Wherever a method is named below, the value is a machine-learned estimate of what it would give, not a calculation or measurement. Some random noise has been added.

We consider Mo (110) on NbB (111) with Si at a dose of 1.1e15 cm^-2 trapped beneath the film (remark: not checked against measurements), for which the ML-r²SCAN work of adhesion (energy per area to part the interface into relaxed surfaces, leaving the impurity where the energy is lower) is 3.3 J m⁻².
Note on P on the Si sublattice at the interface of Sc on SiGe (001) (remark: an idealized interface): bulk-to-interface transfer energy (dopant energy at the best interface site minus that in the semiconductor) with ML-r²SCAN is about -1.5 eV.
If ML-r2SCAN+rVV10 is used for the Au (111)/Pd-terminated PdCoO₂ (0001) interface with an amount of Ti equivalent to 0.14 ML (remark: this method has passed no lab check, and failed one on pairs that react), the resulting relaxed work of separation is about 3.4 J m⁻².
With exchange and correlation described by ML-HSE, the pairing energy for neutral pair from neutral constituents (positive if bound) for Si on Zn's site next to interstitial Mo in wurtzite ZnO (P63mc) is -0.3 eV.
The ML-r²SCAN value of the relaxed separation work (lower of the values for leaving the impurity on the film or on the substrate) for the In (101)/MgB₂ (10-11) interface after the addition of a sheet density of 1.3e15 Cr atoms per cm² (remark: not checked against measurements) is about 2.99 J m⁻².
The ML-r2SCAN+rVV10 result for the relaxed interfacial work of separation of an interface holding Cl at an areal density of 2.4 nm^-2 between Tl (0001) and W₂C (101) (remark: this method has passed no lab check, and failed one on pairs that react) is 1.4 J m⁻².
Within ML-r2SCAN+rVV10, the relaxed work of separation for Sr (001) on BaO-terminated BaZrO₃ (001) with C at 5.3 atoms per nm² between them (remark: this method failed a lab check: a work of adhesion's change between two substrates) comes to about 0.5 J m⁻².
We report the ML-HSE association energy (energy released on pairing) for neutral defects for a defect pair of palladium at the hafnium position and boron at the hafnium position in o-hafnia (No. 29) as 0.8 eV.
Entry for the Pd (111)-on-MoC (10-10) interface carrying 7.3e14 atoms/cm² of S (remark: this method has passed no lab check, and failed one on pairs that react): ML-r2SCAN+rVV10 relaxed separation work = 1.4 J m⁻².
The predicted interface segregation energy (lowest-energy interface site minus semiconductor bulk site) for Co at an interstitial site at the boundary between Si (111) and a film of Er₅Si₃ (Mn5Si3 type) (remark: an idealized interface), using ML-r²SCAN, is -2.44 eV.
ML-HSE | the P2SnV cluster in diamond-cubic Ge | total complex binding energy (summed formation energies of the neutral constituents minus that of the neutral cluster) | 3.7 eV
In the case of the Rh (111)/Sr₂TiO₄ (001) interface after the addition of a sheet density of 1.3e15 Cl atoms per cm² (remark: this method failed a lab check: a work of adhesion's change between two substrates), the relaxed adhesion energy (work per area to split the interface, minimized over which surface keeps the impurity) from ML-r2SCAN+rVV10 is about 0.9 J m⁻².
Modelling a selenium-for-sulfur substitution next to a tin-for-molybdenum substitution in molybdenite (MoS$_2$) (P6$_3$/mmc) with ML-HSE, one finds that the pair binding energy for neutral defects (energy released on pairing) is 0.02 eV.
At the ML-HSE level, the pair binding energy for neutral defects (positive if bound) for Y on B's site next to interstitial Mn in h-BN (P63/mmc) is 1.6 eV.
Here the trapping energy (energy released when the neutral cluster binds one more neutral interstitial) for α-Ge containing an extra Nb atom between lattice sites attached to a vacancy decorated with three Sn on adjacent substitutional sites is given by ML-HSE as 2.4 eV.
The ML-r2SCAN+rVV10 value of the relaxed separation work (lower of the values for leaving the impurity on the film or on the substrate) for an interface holding O at 1.00 monolayer coverage between Ga (010) and polar orthorhombic hafnia-type ZrO₂ (110) (remark: this method failed a lab check: a work of adhesion's change between two substrates) is 2.02 J m⁻².
Here the binding energy (positive if they attract) (between neutral defects) for As on La's site next to Br on O's site in hexagonal La2O3 (P-3m1) is given by ML-HSE as -0.56 eV.
